* rhombohedral Zr2CoGa3 (R-3m): ML-DFT-r2SCAN Young's modulus 217 GPa
* K6CaCl8 (I4/mcm): ML-r²SCAN+rVV10 estimated least direct gap with spin-orbit coupling 5.65 eV
* rhombohedral Zn2MgGe2O7 (R32), (10-11) surface: ML-DFT-r2SCAN tensile surface stress averaged over directions -0.73 N/m
* tetragonal CuZn2InS4 (I-42m), fluorine dopant on a sulfur site, at the allowed chemical potentials that minimize its formation energy: ML-r²SCAN with HSE06 band edges (remark: further charges may be stable) formation energy with Fermi level at valence band top (charge +1) 0.24 eV
* triclinic Y24Sn2AsP12C9 (P-1): ML-DFT-r2SCAN elastic constant (C13) 53 GPa
* triclinic Ni3RhTh (P-1): ML-DFT-r2SCAN resistivity times mean free path along best axis 15.9 ×10⁻¹⁶ Ω m²
* Er(OH)Se (Pnnm): ML-r²SCAN+rVV10 transverse sound speed 2.17 km/s
* orthorhombic Bi2Se2S (Pnma): ML-r²SCAN shifted to the HSE06 gap + SOC refractive index at 589 nm 4.89
* rhombohedral TiAgGeSi (R-3m): ML-DFT-r2SCAN elastic constant (C44) 38.6 GPa
* rhombohedral EuAl4In4Ag9 (R-3): ML-DFT-r2SCAN resistivity times mean free path along best axis 16.7 ×10⁻¹⁶ Ω m²
* monoclinic PuTa3VPO13 (Cm): ML-DFT-r2SCAN electron density of states mass 6.1 m_e
* LaErS3 (Pnma): ML-DFT-r2SCAN (remark: 4f levels left out) estimated least direct gap slope with log volume 2.17 eV
* orthorhombic Hg3CdSe4 (Pmn2_1): ML-r²SCAN+rVV10 vibrational free energy (200 K) -28.8 meV/atom
* monoclinic Li3Sb(PO4)2 (C2/c): ML-r²SCAN+U shifted to the HSE06 gap onset of direct absorption at 10 per μm 5.38 eV
* Ho6ZnGa2Ru6 (Cmmm): ML-DFT-r2SCAN states at Fermi level 0.520 per eV per atom
* tetragonal GeMo2Mn (P4mm): ML-DFT-r2SCAN absorption of a small sphere in water (400 to 700 nm) 9.4 μm²/μm³